Crystal, Theory, Remark, Result
"InxAl1−xAs (x = 0.3125)/In0.9375Ga0.0625As0.3125P0.6875, (001) orientation, at the in-plane lattice constant of GaAs", ML-HSE06 + spin-orbit coupling, this method failed a lab check, CBO (In0.9375Ga0.0625As0.3125P0.6875 − In0.3125Al0.6875As) -0.56 eV
Al0.0625Ga0.9375P/In0.625Ga0.375P on GaAs0.625P0.375(001), ML-HSE06 + spin-orbit coupling, this method failed a lab check, CBO (In0.625Ga0.375P − Al0.0625Ga0.9375P) -0.01 eV
"Hg0.6875Zn0.1875Cd0.125Te/Hg0.5Cd0.5Se0.0625Te0.9375, (001) orientation, at the in-plane lattice constant of MgTe", ML-HSE06 + spin-orbit coupling, this method failed a lab check, CBO (Hg0.5Cd0.5Se0.0625Te0.9375 − Hg0.6875Zn0.1875Cd0.125Te) 0.10 eV
"In0.125Ga0.875As0.1875P0.8125/GaP, (001) orientation, at the in-plane lattice constant of Si", ML-HSE06 + spin-orbit coupling, this method failed a lab check, CBO (GaP − In0.125Ga0.875As0.1875P0.8125) -0.02 eV
"In0.1875Al0.1875Ga0.625As0.5Sb0.5/InxGa1−xAs (x = 0.9375), (001) orientation, at the in-plane lattice constant of GaSb", ML-HSE06 + spin-orbit coupling, this method failed a lab check, CBO (In0.9375Ga0.0625As − In0.1875Al0.1875Ga0.625As0.5Sb0.5) -0.60 eV
In0.1875Al0.8125As0.125P0.875/In0.5Ga0.5P on AlAs0.3125P0.6875(001), ML-HSE06 + spin-orbit coupling, this method failed a lab check, CBO (In0.5Ga0.5P − In0.1875Al0.8125As0.125P0.875) 0.32 eV
In0.1875Ga0.8125As/Si0.1875Ge0.75Sn0.0625 on GaAs(110), ML-HSE06 + spin-orbit coupling, this method failed a lab check, CBO (Si0.1875Ge0.75Sn0.0625 − In0.1875Ga0.8125As) 0.11 eV
"Al0.0625Ga0.9375As0.4375Sb0.5625/Al0.3125Ga0.6875As0.75Sb0.25, (001) orientation, at the in-plane lattice constant of GaSb", ML-HSE06 + spin-orbit coupling, this method failed a lab check, CBO (Al0.3125Ga0.6875As0.75Sb0.25 − Al0.0625Ga0.9375As0.4375Sb0.5625) 0.04 eV
"GaAs1−xSbx (x = 0.875)/InAs, (001) orientation, at the in-plane lattice constant of GaAs", ML-HSE06 + spin-orbit coupling, this method failed a lab check, CBO (InAs − GaAs0.125Sb0.875) -0.75 eV
"In0.125Ga0.875As0.625Sb0.375/InxGa1−xAs (x = 0.25), (001) orientation, at the in-plane lattice constant of ZnTe", ML-HSE06 + spin-orbit coupling, this method failed a lab check, CBO (In0.25Ga0.75As − In0.125Ga0.875As0.625Sb0.375) -0.19 eV
AlAs0.4375P0.5625/GaAs0.1875P0.8125 on Ge(110), ML-HSE06 + spin-orbit coupling, this method failed a lab check, CBO (GaAs0.1875P0.8125 − AlAs0.4375P0.5625) 0.22 eV
In0.3125Al0.6875As0.375Sb0.625/AlSb on GaSb(001), ML-HSE06 + spin-orbit coupling, this method failed a lab check, CBO (AlSb − In0.3125Al0.6875As0.375Sb0.625) 0.21 eV
"InxGa1−xP (x = 0.5)/Al0.0625Ga0.9375As0.0625Sb0.9375, (001) orientation, at the in-plane lattice constant of In0.125Ga0.875As", ML-HSE06 + spin-orbit coupling, this method failed a lab check, CBO (Al0.0625Ga0.9375As0.0625Sb0.9375 − In0.5Ga0.5P) 0.09 eV
"ZnxMg1−xSe (x = 0.8125)/HgxZn1−xSe (x = 0.375), (001) orientation, at the in-plane lattice constant of MgS0.3125Se0.6875", ML-HSE06 + spin-orbit coupling, this method failed a lab check, CBO (Hg0.375Zn0.625Se − Zn0.8125Mg0.1875Se) -0.92 eV
"Hg0.6875Zn0.3125S0.0625Te0.9375/AlAs1−xSbx (x = 0.875), (001) orientation, at the in-plane lattice constant of Zn0.5625Cd0.4375Te", ML-HSE06 + spin-orbit coupling, this method failed a lab check, CBO (AlAs0.125Sb0.875 − Hg0.6875Zn0.3125S0.0625Te0.9375) 1.01 eV
In0.75Ga0.25As0.8125Sb0.1875/AlSb on GaAs(001), ML-HSE06 + spin-orbit coupling, this method failed a lab check, CBO (AlSb − In0.75Ga0.25As0.8125Sb0.1875) 0.47 eV